Within ML-r2SCAN, NbO3Ta2 (#123) is found to have a R at λ = 550 nm of 49.3 %. Cu5Ti2Y (#13) was studied in ML-r2SCAN, where its R at λ = 550 nm equals 52.2 %.